# Estimates from a network trained on simulations for known or invented materials (not calculations)

crystal, symmetry, theory, plasma energy [eV]
Au1 Sc1 Zn4, P6/mmm, ML-DFT-r2SCAN, 5.53